Surrogate-model predictions

crystal & theory & remark & work of interfacial separation [J m-2] \\
\hline
Ca (110) (Fm$\bar{3}$m)/ZrMo$_2$ (110) (Fd$\bar{3}$m) & ML-r2SCAN+rVV10 & - & 2.37 \\
P-3m1 PtSe2(0001) on Fm-3m Cs2PtCl6(111) & ML-r2SCAN+rVV10 & this method failed a lab check: work of separation & 0.3 \\